Machine-learning estimates, not calculations

estimated HSE06 gives Al on Si's site next to interstitial C in β-Si3N4 (space group P63/m) (remark: shallow levels aren't counted) a transition level ε(3-/2-) measured from the VBM of 4.51 eV. ML-HSE06 gives the boron–fluorine complex (B_{Hf}–Fᵢ) in monoclinic hafnia (space group P2₁/c) (remark: shallow levels aren't counted) a transition level ε(3-/2-) measured from the VBM of 5.52 eV. surrogate HSE06 predicts that the iodine–sulfur complex (IC–SC) in carbon (space group Fd-3m) (remark: shallow levels aren't counted) has a transition level ε(+/2+) measured from the VBM of 1.52 eV. estimated HSE06 gives Ge on C's site next to Ge on Si's site in 4H-SiC (space group P63mc) (remark: shallow levels aren't counted) a transition level ε(0/+) measured from the VBM of 0.37 eV. surrogate HSE06 gives the fluorine–silicon complex (FS–SiZn) in zinc-blende ZnS (remark: shallow levels aren't counted) a transition level ε(-/+) measured from the VBM of 2.9 eV. ML-estimated HSE06 gives N on O's site next to Sn on Al's site in α-Al2O3 (space group R-3c) (remark: shallow levels aren't counted) a transition level ε(2-/0) measured from the VBM of 6.64 eV. ML-predicted HSE06 predicts that the beryllium–manganese complex (BeGa–MnGa) in monoclinic gallium(III) oxide (remark: shallow levels aren't counted) has a transition level ε(+/2+) measured from the VBM of 0.36 eV. ML-predicted HSE06 gives the cadmium–phosphorus complex (CdZr–PHf) in ordered Hf₀.₅Zr₀.₅O₂ (space group Pc) (atomically ordered alloy) (remark: shallow levels aren't counted) a transition level ε(5-/3-) measured from the VBM of 5.25 eV. ML-predicted HSE06 predicts that the beryllium–silicon complex (BeZn–SiZn) in cubic zinc telluride (remark: shallow levels aren't counted) has a transition level ε(2-/0) measured from the VBM of 2.2 eV. ML-HSE06 predicts that Si on Zr's site next to W on Zr's site in monoclinic ZrO2 (space group P21/c) (remark: shallow levels aren't counted) has a transition level ε(2+/3+) measured from the VBM of 0.34 eV. estimated HSE06 gives Re on Mo's site next to W on Mo's site in 2H-MoS2 (space group P63/mmc) (remark: shallow levels aren't counted) a transition level ε(0/+) measured from the VBM of 0.98 eV. ML-predicted HSE06 gives the carbon–strontium complex (CO–SrSi) in α-quartz silicon dioxide (remark: shallow levels aren't counted) a transition level ε(3-/2-) measured from the VBM of 6.68 eV. ML-HSE06 gives the carbon–strontium complex (CN–SrGa) in wurtzite gallium(III) nitride (space group P6₃mc) (remark: shallow levels aren't counted) a transition level ε(-/0) measured from the VBM of 1.02 eV. surrogate HSE06 predicts that the boron–vacancy complex (BSi–VSi) in zircon (ZrSiO₄) (remark: shallow levels aren't counted) has a transition level ε(2-/-) measured from the VBM of 2.54 eV. surrogate HSE06 predicts that the sulfur–iron complex (S_{N}–Feᵢ) in c-boron nitride (remark: shallow levels aren't counted) has a transition level ε(2+/3+) measured from the VBM of 0.7 eV.